Formula, Space group, System, Theory, Remark, Result
Ba2MgAs2, Cmc21, -, ML-r2SCAN+rVV10 and r2SCAN, -, electron polaron binding energy Ep 22 meV
trigonal SnSb4Se7, P-3m1, -, ML-HSE, -, predicted band-gap energy (incl. SOC) 0.15 eV
tetragonal Pd2CuIn, I4/mmm, -, ML-r²SCAN, -, reflectance at a wavelength of 633 nm 60.3 %
rhombohedral KSrCl3, R3c, -, ML-r2SCAN+rVV10, -, in-plane electron effective mass m*ab 0.46 m₀
monoclinic Ba2CuMgCo2H14, C2/c, -, ML-r2SCAN+U, -, hole DOS effective mass 10.6 m₀
triclinic C10H4O2S4, P-1, -, ML-r2SCAN+rVV10 shifted to the HSE06 gap, -, predicted E_onset − Eg 0.092 eV
monoclinic Mg3CrN4, C2/m, T = 300 K, ML-r²SCAN, -, CV 2.66 MJ/(m³ K)
Cd4SeTe3, Pmn21, -, ML-HSE06+D3, -, density ρ 5.97 g/cm3
rhombohedral Si6O9N2, R-3c, -, ML-r²SCAN, -, r2SCAN Eg w/o SOC 5.61 eV
tetragonal LaAgAsF, P4/nmm, -, ML-r2SCAN shifted to the HSE06 gap, -, direct absorption edge (α = 10 μm⁻¹) 1.88 eV
triclinic Ba4AsNTe, P-1, -, ML-r2SCAN and r2SCAN+rVV10, -, electronic part of the polarisability (αel) 39.4 Å³ per formula unit
tetragonal CdAl2SnSb4, I-42m, interstitial H atom (H_i), "ML-r2SCAN+rVV10, against HSE06's band edges", -, distance of the deepest charge transition level from the closer band edge 0.327 eV
Ca3PbS4, R-3, -, ML-r2SCAN+rVV10 shifted to the HSE06 gap, -, direct absorption edge (α = 1 μm⁻¹) 3.20 eV
rhombohedral SeRuI6, R-3, -, ML-r2SCAN shifted to the HSE06 gap, -, maximum theoretical PV efficiency for a 0.5-micrometer-thick absorber (direct absorption only) 26.9 %
tetragonal CdTiP2, I-42d, "antisite P on the Ti sublattice (P_Ti), optimal growth conditions for forming the defect", ML-r2SCAN with HSE06 band edges, further charges may be stable, "E_f(q = 0, EF = E_VBM) 1.94 eV"
CaIn2SnN4, I-42m, -, ML-r²SCAN, -, predicted band-gap energy (incl. SOC) 0.76 eV
NH4C2HO4, P4/m, -, ML-r²SCAN, -, r2SCAN Eg w/o SOC 4.85 eV
NaSrNiN2, Pnma, -, ML-r²SCAN, -, net magnetization 0.004 T
NaBa2IO6, P21/c, -, ML-r2SCAN shifted to the HSE06 gap, -, direct absorption edge (α = 1 μm⁻¹) 5.40 eV
Y5AgTe8, I-4, -, ML-r²SCAN, -, in-plane electron effective mass m*ab 0.80 m₀
HfFeMnGe, Fm-3m, -, ML-r²SCAN, -, spin polarization ratio at the Fermi energy (absolute value) 54.6 %
tetragonal Al3V2Cu2Ir9, P4/mmm, -, ML-r²SCAN, -, reflectance at a wavelength of 650 nm 59.8 %
orthorhombic Li2PbSe2S, Cmc21, -, ML-r2SCAN+rVV10 and r2SCAN, -, highest longitudinal piezoelectric coefficient g 94 mV m/N
rhombohedral CsBiO3, R-3, -, ML-r2SCAN shifted to the HSE06 gap, -, maximum theoretical PV efficiency for a 0.5-micrometer-thick absorber (direct absorption only) 5.7 %